Within ML-r2SCAN+U, Mn3Na4O8 [R-3m, rhombohedral] is found to have a predicted band gap of 1.87 eV.